Estimated by a model fitted to DFT

When Zn substituting for Si next to a vacancy on the Si site in α-quartz SiO2 is calculated with ML-HSE06 (remark: shallow levels aren't counted), the (-4/-6) level measured from the valence band maximum is 6.17 eV.